At the ML-r2SCAN+rVV10 level, CsKAgP (P21/m, monoclinic) shows a hole eff. mass of 2.8 m_0. According to ML-r²SCAN, Li6Cu4Au2Se3O3 (Amm2, orthorhombic) has a hole eff. mass of 0.5 m_0. At the ML-r²SCAN level, NaYCr2O8 (I-4m2, tetragonal) shows a hole eff. mass of 5 m_0. At the ML-r2SCAN+rVV10 level, RbAgPaSe3 (Cmcm, orthorhombic) shows a hole eff. mass of 27 m_0. According to ML-r²SCAN, SrMgSn2O6 (R3, rhombohedral) has a hole eff. mass of 6 m_0. At the ML-r2SCAN+rVV10 level, C5H8FBrO2 (P-421m) shows a hole eff. mass of 8 m_0. At the ML-r2SCAN+U+rVV10 level, (NH4)2GaCl5·H2S (Pnma, orthorhombic) shows a hole eff. mass of 6 m_0. At the ML-r2SCAN+U level, Ti3SiO6 (I-4m2, tetragonal) shows a hole eff. mass of 6 m_0. According to ML-r2SCAN+U, Sr6InCr(AsO3)6 (R-3, rhombohedral) has a hole eff. mass of 12 m_0. According to ML-r2SCAN+rVV10, C2HO2Cl3 (P21/c) has a hole eff. mass of 9 m_0. At the ML-r2SCAN+rVV10 level, WOS (P-3m1, trigonal) shows a hole eff. mass of 0.9 m_0. According to ML-HSE06 with spin-orbit coupling where it matters, averaged at 300 K, over all directions, Mg3Al2P4 (C2/c, monoclinic) has a HSE06 mean hole effective mass mh* of 0.5 m_0. At the ML-r²SCAN level, AcLuTeO6 (P-31c) shows a hole eff. mass of 4 m_0. According to ML-r²SCAN, MgZnHgSe3 (Cmc21, orthorhombic) has a hole eff. mass of 0.9 m_0. At the ML model of a calculation of effective masses (r2SCAN on HSE06's structure, without spin-orbit coupling) level, FrInBr4 (Pnna, orthorhombic) shows an avg. mh* of 5 m_0. At the ML-r2SCAN+U level, SnMgNiO4 (Imma, orthorhombic) shows a hole eff. mass of 2.4 m_0.